| crystal | symmetry | case | method | ionization energy [eV] |
|---|---|---|---|---|
| Zn6PtRu2O12Cl2 | P-3m1 | (0001) surface, from the bulk band edges | ML-HSE06 hybrid DFT | 8.10 |
| K4Mg7ZnSi4As6P6(210) | Pm, no. 6 | from the bulk band edges | ML-r2SCAN meta-GGA | 4.30 |
| SrZnSi2O6(110) | Pmc2_1, no. 26 | from the bulk band edges | ML-HSE06 hybrid DFT | 8.24 |
| LiFeO2 | R-3m | (01-111) surface, from the bulk band edges | ML-r2SCAN meta-GGA | 5.24 |
| Ba3Al2As4(013) | Pnnm, no. 58 | from the bulk band edges | ML-HSE06 hybrid DFT | 3.54 |
| CoO(OH) | R3m, no. 160 | (021) slab, from the bulk band edges | ML-r2SCAN meta-GGA | 5.64 |
| PtInF7(10-1) | P2_1/c, no. 14 | from the bulk band edges | ML-r2SCAN meta-GGA | 9.48 |
| Cs2W2O7(011) | P2_12_12, no. 18 | from the bulk band edges | ML-r2SCAN+U | 5.96 |
| CNS2F5 | P-1 | (01-1) surface, from the bulk band edges | ML-HSE06 hybrid DFT | 7.98 |
| YCo2BiTe2Se9(100) | Pmn2_1, no. 31 | from the bulk band edges | ML-r2SCAN meta-GGA | 5.19 |
| K2Al2Si3O10(010) | Fdd2, no. 43 | from the bulk band edges | ML-r2SCAN meta-GGA | 7.20 |
| Rb3ZnH5 | I4/mcm | (101) surface, from the bulk band edges | ML-HSE06 hybrid DFT | 4.83 |